Output of a DFT surrogate for materials that may not exist.

magnesium niobium nitride (Mg2NbN3) (C2/c), zinc at the niobium position (Zn_Nb) / ML-r²SCAN with HSE06 band edges (remark: further charges may be stable) / acceptor level (1-/0) above Ev: 0.42 eV
amorphous BaO-Ga2O3-La2O3 (23.7 mol% Ga2O3 and 7.9 mol% La2O3, balance BaO) / ML-r²SCAN with HSE06's shift (remark: a learned potential made the glass; this method failed a lab check) / estimated optical band gap (Tauc): 4.29 eV
LiPF4 (Cm), P and Li on each other's sites, charge: 0 / ML-r2SCAN / total energy change on exchanging the positions of two nearby atoms: 2.96 eV
La2Ru (P-4m2) / ML-PBEsol / estimated band gap: 0.00 eV
film of orthorhombic LaOS(110) on zircon-type TbPO4(100) / ML-r²SCAN+rVV10 with HSE06 band edges (remark: 4f levels left out) / valence-band offset (film minus the substrate): 4.03 eV
cubic KZnF3(110)/Fe2P-type Pd2Si(0001) / ML-r²SCAN+rVV10 (remark: this method failed a lab check) / work of separation per unit area: 0.89 J m-2
CaAlGeO4F (C2/c), nickel at the aluminum position (Ni_Al) / ML-r²SCAN with HSE06 band edges (remark: further charges may be stable) / acceptor level (1-/0) above Ev: 2.28 eV
crystalline CrRu on amorphous ZrO2, interfacial oxygen 7 nm⁻² / ML-r2SCAN (remark: a learned potential made the glass; this method failed a lab check) / effective workfunction Φ_eff: 4.78 eV
Ca-Pt-In compound CaPt2In (Fm-3m) / ML-r2SCAN / bulk elastic modulus: 113 GPa
V-Ga-Ir-W compound VGaIr12W2 (P-42m) / ML-r2SCAN / free-carrier plasma frequency: 4.20 eV
Pr-Y-In compound Pr5Y6In11 (Cmmm), (010)-oriented surface / ML-r2SCAN / E_surf: 0.93 J m-2
Sr-Er-Zn-Fe compound SrErZn4Fe2 (R3m) / ML-r2SCAN / free-carrier plasma frequency: 3.04 eV
Zn dissolved in Ni at 800 K / ML-r2SCAN / segregation free energy at grain boundaries (ΔF_seg): -0.17 eV
titanium tin oxide (TiSnO4) (Cmmm) / ML-r²SCAN+U and HSE06 / electronic contribution to the dielectric constant: 4.79
strontium zinc tin selenide (Sr7Zn7SnSe16) (R-3m) / ML-r2SCAN / shear elastic modulus: 21.2 GPa
hafnium titanium oxide (HfTiO4) (P2/c), silicon at the hafnium position (Si_Hf) / ML-HSE06 (remark: further charges may be stable) / acceptor level (1-/0) above Ev: 4.00 eV